# Approximate values from a learned model for materials that may not exist (not calculations)

ML-r²SCAN+rVV10 run on Ga2SiGeS6 [Fdd2] finished: binding energy per atom relative to free atoms (SOC included) = 3.92 eV/atom